# Learned estimates of DFT results for known or invented materials (not simulated directly)

crystal, space group, method, Debye temperature θD from the average phonon frequency [K]
orthorhombic BiSm3O7, Amm2, ML-r2SCAN meta-GGA, 577
Sr2Ga, I4/mcm, ML-r2SCAN meta-GGA, 173
hexagonal GaTa3C2, P63/mmc, ML-r2SCAN meta-GGA, 602
tetragonal RuBe2O4, P4122, ML-r2SCAN meta-GGA, 971
monoclinic NiCu5Ta12O24, C2, ML-r²SCAN+U, 638
tetragonal Cu2MgLa, I41/amd, ML-r2SCAN meta-GGA, 249
Nb4SiSe8, R3m, ML-r2SCAN meta-GGA, 351
PdBa2, Pa-3, ML-r2SCAN meta-GGA, 128
triclinic SnMnO3, P-1, ML-r²SCAN+U, 648
Ba6N2Te3, R-3c, ML-r²SCAN+rVV10, 228
orthorhombic ordered Mg0.5Cd0.5S, Pna21, ML-r2SCAN meta-GGA, 404
trigonal TiWFeO6, P312, ML-r2SCAN meta-GGA, 717